Surrogate-model predictions

trigonal SrZn₂P₂ (0001) grown on rhombohedral InSe (0001) by surrogate r2SCAN+rVV10 → work of separation 0.48 J/m2
CrB-type TaB (001) grown on body-centered tetragonal In (101) by surrogate r2SCAN+rVV10 → work of separation 2.56 J/m2